Output of a DFT surrogate for real and hypothetical materials (not calculations).

cubic Mn$_{2}$Zn$_{11}$ [I-43m] was studied in ML-r2SCAN, where its cohesion energy equals 1.82 eV/atom.

Within ML-r2SCAN shifted to the HSE06 gap, Bi2Mo2W2O11 [P1] is found to have a predicted offset of the absorption onset above the band gap of 0.234 eV.